AgLaOTe (Pca2_1); ML-r2SCAN + SOC; r2SCAN-calculated gap including spin-orbit effects 1.71 eV
Fe2PtAl3 (P4/mmm); ML-r2SCAN meta-GGA; density 8.36 g/cm³
interface between Pt(111) and HfGeO4(112); ML-r2SCAN+rVV10; metal–substrate distance 1.88 Å
NiCu4Zn (C2/m); ML-r2SCAN meta-GGA; density 9.1 g/cm³
ZnGa (Pm-3m); ML-r2SCAN meta-GGA; vibrational free energy at 298 K -59 meV per atom
ScZnAl2 (Pnma); ML-r2SCAN meta-GGA; second-order elastic constant C33 163 GPa
Rh2CoAl (I4/mmm); ML-r2SCAN meta-GGA; density of electronic states at ε_F 0.476 per eV per atom
SrPbMgMoO6 (I-4); ML-r2SCAN meta-GGA; specific heat c_v at 298 K 0.387 J g⁻¹ K⁻¹
ZnSe/Zn0.375Mg0.625S0.4375Se0.5625 on In0.625Al0.375As(001); ML-HSE06 + SOC; estimated band gap of ZnSe 1.80 eV
Rb3YNp2O9 (Cm); ML-r2SCAN shifted to the HSE06 gap; optical birefringence at 589 nm 0.0124
Sc2H2Sb (P4/mbm); ML-r2SCAN meta-GGA; lowest bare plasma energy over all polarisations 2.81 eV
Ce2PtIn8 (P4/mmm); ML-r2SCAN meta-GGA; D(E_F) 0.470 per eV per atom
La3Y2AlBiN2 (Cmmm); ML-r2SCAN meta-GGA; E_ZPE 32.2 meV per atom
Ba14H13AgN2O10 (P2_1); ML-r2SCAN+rVV10 shifted to the HSE06 gap; static electronic birefringence 0.0200
c-BN(111)A covered by TaB2(10-11), coincidence cell 4; ML-r2SCAN+rVV10 with HSE06 band edges (remark: this method failed a lab check); hole injection barrier 2.48 eV
Nb3Fe8Ir (R3m), (11-23) surface; ML-r2SCAN meta-GGA; average surface stress (f_xx + f_yy)/2 (positive in tension) 2.01 N/m